# Output of a DFT surrogate

ML-r2SCAN run on CrB on Ge(111) finished: energy per unit interface area = 1.95 J/m²
ML-r2SCAN run on Mg5Ga2/Ge (100) finished: energy per unit interface area = 0.46 J/m²
ML-r2SCAN run on ZrIr3/CdSe (0001) finished: energy per unit interface area = 0.64 J/m²
ML-r2SCAN run on TaRu/6H-SiC (000-1) finished: energy per unit interface area = 1.21 J/m²
ML-r2SCAN run on ZrIr2/GaN (10-10) finished: energy per unit interface area = 1.18 J/m²
ML-r2SCAN run on TiCu on Ge(110) finished: energy per unit interface area = -0.26 J/m²
ML-r2SCAN run on LaTe/Si (100), with In segregation finished: energy per unit interface area = 0.66 J/m²
ML-r2SCAN run on NbB/In2AsP (110) finished: energy per unit interface area = 1.38 J/m²
ML-r2SCAN run on CaPb3/β-Ga2O3 (100) finished: energy per unit interface area = -1.60 J/m²
ML-r2SCAN run on CaAl2/AlSb (001) finished: energy per unit interface area = 0.21 J/m²
ML-r2SCAN run on HfGe2 on AlGaN2(000-1) finished: energy per unit interface area = 0.54 J/m²
ML-r2SCAN run on LaRu2/InAlP2 (001) finished: energy per unit interface area = -1.63 J/m²